compound & symmetry & theory & transverse speed of sound [km/s] \\
\hline
NbVO4 & C2/c & ML-r²SCAN+U & 3.63 \\
CuPtPd & R-3m & ML-r2SCAN & 2.18 \\
molybdenum titanium boride (Mo$_2$Ti$_2$B$_3$) & C2/m & ML-r2SCAN & 5.16 \\
Y-Al-Cu-Au compound Y$_{12}$Al$_3$Cu$_4$Au$_9$ & Imm2 & ML-r2SCAN & 1.83 \\